Learned estimates of DFT results for possibly hypothetical materials (not first-principles results)

Task: estimate the ML-DFT-r2SCAN result for a crystalline V3IrN4/a-ZrO2 stack, with 4.5 O/nm² at the interface (remark: a learned potential made the glass).
Answer: unrelaxed W_sep 3.80 J m⁻²